These calculated values have been blurred a little, so none is exact

{"formula": "diamond-cubic Ge", "case": "Si substituting for Ge directly beside one F atom in an interstitial position", "xc": "approximate HSE06", "defect-pair binding energy for Si_Ge(0) + F_i(-1) → Si_Ge–F_i(-1) [eV]": 0.85}
{"formula": "zircon-type ZrSiO4", "case": "P substituting for Si paired with interstitial H at nearest-neighbour distance", "xc": "approximate HSE06", "ε(0/-2) above the valence band maximum [eV]": 5.89}